At the ML-DFT (r2SCAN) level, monoclinic Sr₁₆Re₆O₃₇ in No. 12 shows a hole mass of 10 m_e.
According to ML-r2SCAN+rVV10, orthorhombic Rb₃CuCl₅ in No. 72 has a hole mass of 6 m_e.